Within ML-r2SCAN+rVV10, the WN(101̄0)/Ar(100) interface (remark: this method failed a lab check) is found to have a W_sep of 0.17 J/m^2.
The (0001) facet of ZrSi₂N₄ (#166) was studied in ML-DFT-PBEsol, where its specific surface energy equals 0.07 J/m^2.